Estimates, from a fitted model

ML-estimated Young's modulus [GPa]:
CuB12N5: 282
Ba0.92Ni4Sb5.24Sn6.76: 110
Gd3AlO6 (gadolinium aluminum oxide): 173
Ge6Ta5: 251
Cs4CaN2 (cesium calcium nitride): 16.6
O0.2B0.8: 412
Nb-Cr compound Nb11Cr: 95
Ti-In compound Ti0.86In0.14: 127
La0.8Ca0.2Si2 (lanthanum calcium silicide): 112
Zr-Ni-Os compound ZrNiOs: 260
CdInAgSe3 (cadmium indium silver selenide): 38.6
Ti0.74Nb0.26C (titanium niobium carbide): 488
CeTb3: 46.7
Cd2Si (cadmium silicide): 83
Zr0.1Nb0.9N0.98 (zirconium niobium nitride): 429
Mg4Ti3IrO12 (magnesium titanium iridium oxide) (No. 83): 207